| compound | symmetry | functional | interband ε2 (0.5 eV) |
|---|---|---|---|
| UAuSb5 | P4/mmm | ML-r2SCAN meta-GGA | 87 |
| Sr3Zn2In2 | Pmmm | ML-r2SCAN meta-GGA | 56 |
| Ru3ZnO | P63/m | ML-r2SCAN meta-GGA | 60 |
| SrPt4Bi | F-43m | ML-r2SCAN meta-GGA | 66 |
| PdRh3PtC | Cmcm | ML-r2SCAN meta-GGA | 171 |
| Zr2Zn2Mn | C2/m | ML-r2SCAN meta-GGA | 64 |
| Ba2Au6InAl | C2/m | ML-r2SCAN meta-GGA | 71 |
| ScCoP2 | P4/nmm | ML-r2SCAN meta-GGA | 59 |
| Sc3PtAg2 | Cmmm | ML-r2SCAN meta-GGA | 78 |
| La2Rh4NiB4 | Fmmm | ML-r2SCAN meta-GGA | 38.6 |
| Mg3Pd2Ga4 | C2/m | ML-r²SCAN+rVV10 | 71 |
| In5Ge3 | P3m1 | ML-r2SCAN meta-GGA | 67 |